Estimates, from a fitted model

# ML-estimated band gap [eV]; ML-estimated highest phonon frequency [THz]; ML-estimated melting point [kelvin]
Cu1.92O0.9N0.1656P0.0144 2.36 24.0 1300
Pr0.98La0.02ScO3 5.67 20.0 2500
Ti4Mn6Si3As2O25 2.57 29.4 1500
I4_1/amd Rh0.995Ce0.005AsO4 2.13 26.5 1300
La6Ta2Ti6Cd3O29 3.46 25.0 1800
Nd6MgPb2S14 2.02 11.1 1600
Cs2V0.04P1.96PdSe6 1.40 14.9 830
Cs3Fe3HgI11 2.23 6.49 690
Ba2NiAs2O8 3.97 27.5 1700
Sr1.75Ca0.25NiTeO6 3.82 22.9 1900
Ti2SeS3 0.47 11.1 1400
AgBi(AsSe3)2 1.02 7.62 800
Ag0.65Bi0.315Sb0.135I2 1.66 4.87 650
Cs2SnI3.32Cl2.68 1.91 7.77 720
I-42d AgAl0.9Ga0.1S2 3.23 13.7 1300
Ba2NdNb0.85Ta0.15O6 3.88 23.7 2500
CsHf0.6W1.4O6 3.46 29.5 1500
Sr3MnAg6Ge3S13 1.88 12.1 1200
NaSb2S4 1.83 10.4 720
H2MoN6O18 3.63 74.5 400
Li2GeSe3 2.17 11.9 870
SP5 1.27 16.8 690
Tl2SnI5.6Cl0.4 1.59 5.57 590
Nd3MoCl3O5.95Sb0.05 3.09 23.4 1600